Machine-learning estimates.

## Mg$_3$Pt$_9$Pm$_2$ (space group C2/c), (010) surface
ML-r2SCAN results
surface energy per unit area: 1.55 J m-2

## P42/mnm IrO2(100) on R-3m LaCuO2(11-20), fit 3
ML-r2SCAN+rVV10 with HSE06 band edges results
remark: this method failed a lab check
n-type SBH: 2.53 eV

## Sn$_2$BP (space group I$\bar{4}$2d)
ML-HSE06 with spin-orbit coupling where it matters, over all directions results
conduction-band effective mass: 0.184 m0

## Li2Ga2Ge3Se10S3 (space group P-1)
ML-HSE06 results
ε$_∞$: 5.88

## tetragonal MoSi$_2$(001)/cubic SrF$_2$(111) Schottky contact
ML-r2SCAN+rVV10 with HSE06 band edges results
remark: this method failed a lab check
n-type SBH: 2.74 eV

## film of hexagonal LaSeF(0001) on cubic HfO$_2$(111)
ML-r2SCAN+rVV10 results
remark: this method failed a lab check
work of separation per unit area: 0.87 J m-2

## PbZr$_{0.25}$Ti$_{0.75}$O$_3$/SrHf$_{0.75}$Ti$_{0.25}$O$_3$ heterostructure on a (001) NaTa$_{0.25}$Nb$_{0.75}$O$_3$ substrate
an ML model of a dielectric-dependent hybrid + SOC results
remark: this method failed a lab check
valence band offset E$_v$(PbZr$_{0.25}$Ti$_{0.75}$O$_3$) − E$_v$(SrHf$_{0.75}$Ti$_{0.25}$O$_3$): 1.42 eV

## TiZrCs$_5$F$_{13}$ (space group P3m1), (01$\bar{1}$3) surface
ML-r2SCAN results
surface energy per unit area: 0.19 J m-2

## SnSe (space group Fm$\bar{3}$m), Sn_Se–Se_Sn double antisite, charge: 0
ML-r2SCAN+rVV10 results
swap energy ΔE$_{swap}$ for two nearby atoms: 2.16 eV

## NiTiTe2 (space group P3m1), (11-22) surface
ML-r2SCAN results
work function: 4.59 eV

## a-MgSiON (33.2 at.% Mg, 11.7 at.% Si, 52.4 at.% O and 2.8 at.% N)
ML-r2SCAN results
remark: a learned potential made the glass
formation energy per atom: -2.78 eV atom⁻¹

## amorphous SiO2/HfO2 with an oxide layer of 75% Ag and 25% Sr
ML-r2SCAN results
remark: a learned potential made the glass; this method failed a lab check; the HfO2 is largely crystalline
threshold voltage shift: -1.058 V

## P63/mmc Ru(10-10) on Cmce BaSiN2(010)
ML-r2SCAN+rVV10 with HSE06 band edges results
remark: this method failed a lab check
n-type SBH: 2.86 eV

## BaTe$_2$ (space group I4/mcm), fluorine substituting for tellurium
ML-r2SCAN+rVV10 with HSE06 band edges results
remark: further charges may be stable
(+/0) donor level above the valence band: 0.01 eV

## SrLa2Te4 (space group I-42d)
ML-r2SCAN results
estimated band gap E$_g$: 1.68 eV

## Be solute in Pd at 900 K
ML-r2SCAN results
segregation free energy at grain boundaries (ΔF$_{seg}$): -0.51 eV